A fitted model's guesses

We ran ML-r²SCAN on Pr4MgCo (space group F-43m) and found that its interband imaginary permittivity ε″ at 5 eV is 4.36.

We ran ML-r2SCAN+rVV10 shifted to the HSE06 gap on Se<sub>10</sub>H<sub>14</sub>GeMg<sub>6</sub>O<sub>4</sub> (space group No. 15) and found that its direct absorption coefficient at 589 nm is 0.0 per μm.